Estimates, from a fitted model

Chapter 3 focuses on Al5 Co6 Ta1 (Cmmm, orthorhombic), with an ML-estimated Debye temperature of 573 K.